## ReH7C2O5 [P-1], (201) surface, from the bulk band edges
ML-r²SCAN results
VBM depth below vacuum: 6.86 eV

## ZnSnAsP [I212121], (010) surface
ML-r2SCAN+rVV10 results
surface energy σ: 0.87 J/m²

## Mg [P6/mmm], isolated Mn solute atom
ML-r²SCAN results
E<sub>sol</sub> relative to the pure solute element: 0.39 eV

## B<sub>3</sub>NaSi [R-3m], Ni<sub>Si</sub> center, in the growth that favours it most
ML-r2SCAN with HSE06 band edges results
remark: further charges may be stable
formation energy with the Fermi level at midgap: 2.56 eV

## bilayer TiCl2
ML-r2SCAN+rVV10 results
remark: this method failed a lab check
energy per unit area required to separate the layers: 0.198 J/m²

## In<sub>0.0625</sub>Al<sub>0.75</sub>Ga<sub>0.1875</sub>N–InAlN (In content 18.75%) heterointerface, (0001) orientation, at the in-plane lattice constant of ZnO
ML-HSE06 + SOC results
remark: this method failed a lab check
CBM of In<sub>0.1875</sub>Al<sub>0.8125</sub>N relative to In<sub>0.0625</sub>Al<sub>0.75</sub>Ga<sub>0.1875</sub>N: -0.32 eV

## BPd [Cmcm], (010) facet
ML-r²SCAN results
WF: 4.74 eV

## Ag<sub>2</sub>CCdS<sub>4</sub> [Pmn2<sub>1</sub>], B<sub>C</sub> center, in the growth that favours it most
ML-r2SCAN with HSE06 band edges results
remark: further charges may be stable
formation energy with the Fermi level at midgap: 0.18 eV

## CuHg<sub>2</sub>InS<sub>4</sub> [Pmn2<sub>1</sub>], Sc<sub>In</sub> center
ML-r2SCAN with HSE06 band edges results
remark: further charges may be stable
(-/0) CTL above the VBM: 1.14 eV

## Al<sub>2</sub>O<sub>6</sub>SrZr [C2/c]
ML-r²SCAN results
electronic dielectric constant: 3.18

## tetragonal SrTiN<sub>2</sub>(001)/orthorhombic InS(010) interface
ML-r2SCAN+rVV10 results
remark: this method failed a lab check
work per unit area to separate the interface into two free surfaces: 0.56 J/m²

## Ir<sub>9</sub>RhRuSi<sub>2</sub>Zn [I-4]
ML-r²SCAN results
modulus of rigidity: 149 GPa

## V3CuN [Pm-3m], Cu migration by the interstitial mechanism, path: the easiest
ML-r2SCAN on a learned potential's paths results
migration energy: 0.37 eV

## Pd(111) on SnO2(101) (rutile structure)
ML-r2SCAN+rVV10 with HSE06 band edges results
E<sub>c</sub> − E<sub>F</sub> at the interface: 0.36 eV

## Ba2Si [Fm-3m], (111) surface
ML-RPBE results
E<sub>ad</sub> of C using RPBE: 3.16 eV

## Ni<sub>2</sub>O<sub>5</sub>W [C2/m]
ML-r²SCAN results
remark: without LO-TO splitting
maximum zone-center phonon frequency (no LO-TO splitting): 955 cm^-1

## Ca<sub>3</sub>N<sub>2</sub>P [P-62m]
ML-r2SCAN+rVV10 results
modulus of rigidity: 44.7 GPa

## amorphous 32.6Ta<sub>2</sub>O<sub>5</sub>·22.5Bi<sub>2</sub>O<sub>3</sub>·32.6TiO<sub>2</sub>·12.4HfO<sub>2</sub>
ML-r²SCAN results
remark: a learned potential made the glass
dielectric constant κ (static): 24.3

## Y5Mg3Zn2Pt5 [P4mm]
ML-r²SCAN results
ΔE<sub>f</sub>: -0.91 eV per atom

## HfGeO<sub>4</sub>(001) covered by Ta(110)
ML-r2SCAN+rVV10 results
remark: this method failed a lab check
reversible work per unit area to separate the interface into two free surfaces: 2.92 J/m²

## Ba6SbP3 [P21/m]
ML-r²SCAN results
static relative permittivity: 17.9

## Ba12V4O19 [C2/m]
ML-r2SCAN+U results
intraband plasma frequency: 0.54 eV

## NiSiZr [Pnma]
ML-PBEsol results
B<sub>0</sub>: 177 GPa

## Bi<sub>8</sub>Fe<sub>2</sub>S<sub>17</sub>Zn<sub>3</sub> [I-42d], As<sub>Zn</sub> center
ML-HSE06 results
remark: further charges may be stable
(0/+) CTL above the VBM: 1.26 eV